Surrogate-model predictions

monoclinic ZrTe3(001) grown on cubic ThP(100) was studied in ML-estimated r2SCAN+rVV10, where its work of separation (WoS) equals 1 J/m2.
Within ML-estimated r2SCAN+rVV10, P-3m1 PdTe2(0001) on P21/m NbSe3(001) is found to have a work of separation (WoS) of 0.39 J/m2.
Within ML-estimated r2SCAN+rVV10, tetragonal TaAs(101) grown on trigonal Zr5Te6(10-11) is found to have a work of separation (WoS) of 1.49 J/m2.
P-31m Ta2N(11-2-1) on P3221 SiO2(01-11) was studied in ML-estimated r2SCAN+rVV10 (remark: this method failed a lab check: work of separation), where its work of separation (WoS) equals 1.92 J/m2.
Within ML-estimated r2SCAN+rVV10, cubic Ag(110) grown on hexagonal Ti2GaN(10-11) is found to have a work of separation (WoS) of 1.93 J/m2.
Within ML-estimated r2SCAN+rVV10, rhombohedral PtCoO2(01-12) grown on GaSe(0001) (P-6m2) (remark: this method failed a lab check: work of separation) is found to have a work of separation (WoS) of 0.39 J/m2.
Within ML-estimated r2SCAN+rVV10, monoclinic Cu6Sn5(100) grown on orthorhombic Ni2Si(001) is found to have a work of separation (WoS) of 2.73 J/m2.
Within ML-estimated r2SCAN+rVV10, Im-3m Fe(111) on Pm-3m VRh3(111) is found to have a work of separation (WoS) of 4.28 J/m2.
W(110) (Im-3m) grown on cubic RbCaF3(110) was studied in ML-estimated r2SCAN+rVV10 (remark: this method failed a lab check: work of separation), where its work of separation (WoS) equals 0.86 J/m2.
cubic LaMg3(111) grown on cubic TbHg(111) was studied in ML-estimated r2SCAN+rVV10, where its work of separation (WoS) equals 2.56 J/m2.
Within ML-estimated r2SCAN+rVV10, I4/mmm Bi2O2Se(103) on Pm-3m BaZrO3(110) is found to have a work of separation (WoS) of 1.33 J/m2.
Within ML-estimated r2SCAN+rVV10, P-31c Ti6O(0001) on R-3m Bi4Se3(0001) is found to have a work of separation (WoS) of 2.96 J/m2.